Properties predicted by machine learning for possibly hypothetical materials (not calculations).

Formula & Symmetry & System & Theory & Result \\
\hline
TaGaCuAgBPd2 & P4mm & - & ML-DFT (r2SCAN) & R(650 nm) 55.6 % \\
tetragonal TaNbORu & P4mm & - & ML-DFT (r2SCAN) & L* (CIELAB colour) 78.8 \\
cubic PaNiAg4 & F-43m & - & ML-DFT (r2SCAN) & ε2^inter(3 eV) 12.0 \\
tetragonal Ga2InSb3 & I-4m2 & - & ML-r2SCAN+rVV10 & vib. free energy (200 K) -7.3 meV per atom \\
tetragonal MgIn2SnN4 & I-42m & - & ML-DFT (r2SCAN) & maximum effective transverse piezoelectric coefficient e31,f 0.60 C m⁻² \\
tetragonal Ba2LiSc2AlTe7 & I-42d & - & ML-r2SCAN+rVV10 and r2SCAN & electron polaron effective mass 1.00 m0 \\
tetragonal Ca2PdAl4Sn2 & I4/mmm & - & ML-DFT (r2SCAN) & transverse speed of sound 2.75 km s⁻¹ \\
monoclinic Cu2InAlSn4 & P21/c & - & ML-DFT (r2SCAN) & ω_max 268 cm⁻¹ \\
cubic InSb (110) on top of scheelite-type CaZnF4 (001) & - & - & ML-r2SCAN+rVV10 with HSE06 band edges & conduction band offset ΔEc (positive if lower in CaZnF4) -1.92 eV \\
orthorhombic Mg2CdBe2Se5 & Imm2 & temp. 300 K & ML-r2SCAN+rVV10 & Cv-weighted anharmonic phonon linewidth as % of frequency 0.86 \\
Sr6InGa8Ge7 & C2/m & - & ML-DFT (r2SCAN) & Poisson ratio 0.251 \\
monoclinic Na2Sr14Si8S31 & P2/c & - & ML-r2SCAN+rVV10 & bulk-to-shear modulus ratio 1.80 \\
triclinic SrCu(CO3)2 & P-1 & - & ML-r2SCAN+U & T_MFA 8.4 K \\
triclinic Zn4In3Cu9Ag3SbSe12 & P-1 & - & ML-hybrid DFT (HSE06) & electronic polarizability volume 63.9 Å³ per formula unit \\
TaAlCo6 & P1 & - & ML-DFT (r2SCAN) & product of resistivity and mean free path 18.0 ×10⁻¹⁶ Ω m² \\
triclinic C12F14N2O & P-1 & - & ML-r2SCAN+SOC & valence-band spin-splitting constant 0.0000 eV Å \\
trigonal RbErFr6Br18 & P-31c & - & ML-r2SCAN+rVV10 & effective electron mass in the c direction 4.9 m0 \\
monoclinic FeMn2CrS4 & P2 & - & ML-r2SCAN shifted to the HSE06 gap & predicted absorption threshold measured from the band-gap energy 0.145 eV \\
hexagonal CoAgSn2Se & P63/mmc & - & ML-r2SCAN+rVV10 & R(550 nm) 53.2 % \\
Sc3Ni4Ga2 & C2/m & - & ML-DFT (r2SCAN) & ε2^inter(5 eV) 7.32 \\
tetragonal Rb2Ga4Te5Se8 & I4/m & - & ML-DFT (r2SCAN) & total magnetic moment per atom 0.000 μ_B/atom \\
Al2Pd7PtAu6 & P2/m & - & ML-DFT (r2SCAN) & T_vis of a 10 nm film 27.9 % \\
tetragonal Sr2MnWO6 & P42/mnm & - & ML-r2SCAN+U & TD 442 K \\
LaY2Fe9 & R-3m & - & ML-DFT (r2SCAN) & lowest free-carrier plasma energy 2.65 eV \\